Machine-learning estimates, not calculations

estimated hybrid DFT (HSE06) predicts that the Ga–Hf complex (Ga_{N}–Hf_{Si}) in β-Si3N4 has a binding energy (Fermi energy at the conduction band edge, > 0 is attractive) of -0.91 eV.
estimated hybrid DFT (HSE06) gives As on N's site next to Nb on Al's site in wurtzite AlN in P63mc (remark: shallow levels aren't counted) a (−/0) defect level above the top of the valence band of 5.12 eV.
surrogate hybrid DFT (HSE06) gives Ti on Hf's site next to W on Hf's site in HfO2 in Pca21 (remark: shallow levels aren't counted) a (+/2+) defect level above the top of the valence band of 3.1 eV.
ML-estimated hybrid DFT (HSE06) predicts that Pd_{i} migration in ordered zinc-blende Si0.5Ge0.5 (+2 charge state) has a migration barrier of 0.62 eV.
estimated hybrid DFT (HSE06) predicts that the Fe–S complex (Fe_{Ti}–S_{O}) in tetragonal SrTiO3 has a binding energy (Fe_{Ti}′ + S_{O}× ⇌ (Fe_{Ti}–S_{O})′, > 0 is attractive) of 0.18 eV.
ML-DFT (r2SCAN) gives Ba migration by the interstitial mechanism in LiTaO3 in R3c (rhombohedral, charge +2) a migration barrier of 2.02 eV.
estimated DFT (r2SCAN) predicts that N_{i} migration in rock-salt MgO (+3 charge state) has a migration barrier of 1.27 eV.
surrogate hybrid DFT (HSE06) predicts that the Y–Mn complex (Y_{Si}–Mn_{i}) in HfSiO4 in No. 141 (remark: shallow levels aren't counted) has a (2−/−) defect level above the top of the valence band of 6.21 eV.
estimated hybrid DFT (HSE06) gives the Ta–N complex (Ta_{C}–N_{i}) in 4H-SiC a binding energy (Ta_{C}•• + N_{i}• ⇌ (Ta_{C}–N_{i})•••, > 0 is attractive) of 0.18 eV.
estimated hybrid DFT (HSE06) predicts that As on Si's site next to interstitial Co in diamond cubic Si in Fd-3m has a binding energy (As_{Si}• + Co_{i}• ⇌ (As_{Si}–Co_{i})••, > 0 is attractive) of -0.51 eV.
estimated hybrid DFT (HSE06) gives Zr_{i} migration in corundum Al2O3 (neutral) a migration barrier of 2.28 eV.
estimated hybrid DFT (HSE06) gives the C–Mn complex (C_{Ge}–Mn_{i}) in alpha-Ge (remark: shallow levels aren't counted) a (0/+) defect level above the top of the valence band of 0.53 eV.
ML-predicted hybrid DFT (HSE06) gives Ca on Ga's site next to La on Ga's site in beta-Ga2O3 in C2/m (remark: shallow levels aren't counted) a (−/0) defect level below the bottom of the conduction band of 3.15 eV.
ML-estimated hybrid DFT (HSE06) gives the Ge–O complex (Ge_{Zn}–O_{i}) in InGaZnO4 in No. 10 (alloy in an ordered configuration) a binding energy (Ge_{Zn}•• + O_{i}′′ ⇌ (Ge_{Zn}–O_{i})×, > 0 is attractive) of 1.78 eV.
estimated hybrid DFT (HSE06) gives the Te–C complex (Te_{C}–C_{i}) in diamond (C) (remark: shallow levels aren't counted) a (−/0) defect level above the top of the valence band of 4.51 eV.
estimated hybrid DFT (HSE06) predicts that the Cl–Mn complex (Cl_{As}–Mn_{i}) in zinc-blende AlAs in No. 216 (remark: shallow levels aren't counted) has a (−/0) defect level above the top of the valence band of 2.07 eV.
surrogate hybrid DFT (HSE06) gives the B–H complex (B_{Ga}–H_{i}) in 3C-GaP a binding energy (Fermi energy at mid-gap, > 0 is attractive) of 0.57 eV.
ML-hybrid DFT (HSE06) gives vacancy-mediated Cu diffusion on the Ga sublattice in zinc-blende GaSb (+1 charge state) a migration barrier of 1.37 eV.
ML-hybrid DFT (HSE06) predicts that the vacancy–Na complex (V_{Ce}–Na_{i}) in fluorite CeO2 has a binding energy (neutral pair from neutral constituents, > 0 is attractive) of 3.74 eV.
ML-estimated hybrid DFT (HSE06) gives vacancy-mediated C diffusion on the Ga sublattice in zinc-blende GaAs (-2 charge state) a migration barrier of 2.98 eV.
ML-estimated DFT (r2SCAN) gives As_{i} migration in zinc-blende ZnS (+1 charge state) a migration barrier of 0.8 eV.
estimated hybrid DFT (HSE06) gives the Be–K complex (Be_{B}–K_{B}) in c-BN a binding energy (Be_{B}′ + K_{B}•• ⇌ (Be_{B}–K_{B})•, > 0 is attractive) of 1.62 eV.
estimated hybrid DFT (HSE06) gives the P–Sc complex (P_{Zr}–Sc_{Zr}) in baddeleyite (ZrO2) (remark: shallow levels aren't counted) a (2−/0) defect level below the bottom of the conduction band of 0.93 eV.
estimated DFT (r2SCAN) predicts that Pd migration by the interstitial mechanism in Cu2O in Pn-3m (cuprite, charge +1) has a migration barrier of 0.64 eV.
surrogate hybrid DFT (HSE06) predicts that the vacancy–N complex (V_{Be}–N_{i}) in wurtzite BeO in No. 186 has a binding energy (V_{Be}× + N_{i}•• ⇌ (V_{Be}–N_{i})••, > 0 is attractive) of 4.02 eV.
ML-predicted hybrid DFT (HSE06) predicts that the C–Cu complex (C_{S}–Cu_{Mo}) in molybdenite (MoS2) in No. 194 has a binding energy (neutral pair from neutral constituents, > 0 is attractive) of 1.11 eV.
ML-estimated hybrid DFT (HSE06) predicts that the Ca–Nb complex (Ca_{Cd}–Nb_{Cd}) in cubic CdTe (remark: shallow levels aren't counted) has a (0/+) defect level above the top of the valence band of 1.4 eV.
estimated hybrid DFT (HSE06) gives the As–Ga complex (As_{O}–Ga_{La}) in rhombohedral LaAlO3 a binding energy (As_{O}• + Ga_{La}× ⇌ (As_{O}–Ga_{La})•, > 0 is attractive) of 1.44 eV.
surrogate hybrid DFT (HSE06) gives Mn_{i} migration in zinc-blende ZnTe (neutral) a migration barrier of 0.47 eV.
ML-estimated hybrid DFT (HSE06) gives the P–K complex (P_{Ga}–K_{i}) in wurtzite GaN in No. 186 a binding energy (Fermi energy at the valence band edge, > 0 is attractive) of -0.87 eV.
surrogate hybrid DFT (HSE06) predicts that a vacancy of N next to interstitial Si in Si2N2O in Cmc21 has a binding energy (V_{N}× + Si_{i}• ⇌ (V_{N}–Si_{i})•, > 0 is attractive) of 4.71 eV.
surrogate DFT (r2SCAN) gives Cr migration by the interstitial mechanism in CaF2 in Fm-3m (fluorite-type, charge +3) a migration barrier of 2.58 eV.